Approximate values from a learned model for real and hypothetical materials (not simulated directly)

With ML-r2SCAN+rVV10 with HSE06 band edges, we obtain for the 1L PdS2/ZrC(100) interface (remark: this method failed a lab check) a barrier height ΦBn of 0.53 eV. With ML-r2SCAN+rVV10 with HSE06 band edges, we obtain for the 1L BiOBr/As(0001) interface (remark: this method failed a lab check) a barrier height ΦBn of -0.14 eV. Calculations on the 1L SnSe/Sn(101) interface with ML-r2SCAN+rVV10 with HSE06 band edges (remark: this method failed a lab check) yield a barrier height ΦBn of 0.74 eV. With ML-r2SCAN+rVV10 with HSE06 band edges, we obtain for the 1L SnS2/WSi2(110) interface (remark: this method failed a lab check) a barrier height ΦBn of 0.37 eV. Calculations on the 1L ZrS2/Cu(100) interface with ML-r2SCAN+rVV10 with HSE06 band edges (remark: this method failed a lab check) yield a barrier height ΦBn of 0.37 eV. Calculations on the 1L MoSSe (S side down)/TaN(100) interface with ML-r2SCAN+rVV10 with HSE06 band edges (remark: this method failed a lab check) yield a barrier height ΦBn of 0.42 eV. With ML-r2SCAN+rVV10 with HSE06 band edges, we obtain for the 1L HfS2/NbSe2 interface (remark: this method failed a lab check) a barrier height ΦBn of 0.83 eV. Calculations on the 1L PbI2/Cu(110) interface with ML-r2SCAN+rVV10 with HSE06 band edges (remark: this method failed a lab check) yield a barrier height ΦBn of -0.22 eV.